- Ag2In3AlP5SeS8 (P21/c, #14): ML-r2SCAN shifted to the HSE06 gap refractive index at 589 nm 3.02
- InFeCeCl6 (C2, #5): ML-r2SCAN+U+rVV10 shifted to the HSE06 gap refractive index at 589 nm 1.83
- TiScFeO5 (Cmc21, #36): ML-r2SCAN+U shifted to the HSE06 gap refractive index at 589 nm 2.19
- Bi2AcNa2KSe6 (C2/m, #12): ML-r2SCAN+rVV10 shifted to the HSE06 gap refractive index at 589 nm 3.12
- PbCrSr2O6 (P4/mmm, #123): ML-r2SCAN+U shifted to the HSE06 gap refractive index at 589 nm 2.57
- Cu2TlF5 (Imma, #74): ML-r2SCAN shifted to the HSE06 gap refractive index at 589 nm 1.76
- SnMo3Se4As4 (P3m1): ML-r2SCAN+rVV10 shifted to the HSE06 gap refractive index at 589 nm 4.77
- GaScCa2Te5 (Cmc21, #36): ML-r2SCAN+rVV10 shifted to the HSE06 gap refractive index at 589 nm 3.47
- FeCr2O9P2 (Pnma, #62): ML-r2SCAN+U shifted to the HSE06 gap refractive index at 589 nm 1.88
- Hf2LiAg3Se6 (C2/m, #12): ML-r2SCAN shifted to the HSE06 gap refractive index at 589 nm 3.66
- Ga2S3 (P61): ML-r2SCAN shifted to the HSE06 gap refractive index at 589 nm 2.47
- NH4CrO2 (P21/c, #14): ML-r2SCAN+rVV10 shifted to the HSE06 gap refractive index at 589 nm 1.88
- CsAgTe2 (C2/m): ML-r2SCAN+rVV10 shifted to the HSE06 gap refractive index at 589 nm 2.94
- Nb2BaO6 (Pbam, #55): ML-r2SCAN shifted to the HSE06 gap refractive index at 589 nm 2.20
- Eu2S3O12 (Pbcn, #60): ML-r2SCAN shifted to the HSE06 gap refractive index at 589 nm 1.71
- C13H16ClBrOS (P-1, #2): ML-r2SCAN+rVV10 shifted to the HSE06 gap refractive index at 589 nm 1.79
- WV2SnS8 (Cmmm, #65): ML-r2SCAN+U shifted to the HSE06 gap refractive index at 589 nm 3.29
- InS2Br2 (P-1, #2): ML-r2SCAN+rVV10 shifted to the HSE06 gap refractive index at 589 nm 2.23
- GaAg23BAs7S32 (Cm, #8): an ML model of an independent-particle absorption spectrum (r2SCAN, shifted to HSE06's gap) refractive index at 589 nm 2.97
- Na4Si2Ag2S7 (P21/m, #11): ML-r2SCAN shifted to the HSE06 gap refractive index at 589 nm 2.20
- Ga2Zr6Pr2Se9O9 (C2/m, #12): ML-r2SCAN shifted to the HSE06 gap refractive index at 589 nm 2.88
- BiLi2IO6 (P21/c, #14): ML-r2SCAN shifted to the HSE06 gap + SOC refractive index at 589 nm 2.21
- Sr3Ca3Mo2N8 (P212121): ML-r2SCAN shifted to the HSE06 gap refractive index at 589 nm 2.44
- SrCaNiP2O8 (P-1, #2): ML-r2SCAN+U shifted to the HSE06 gap refractive index at 589 nm 1.69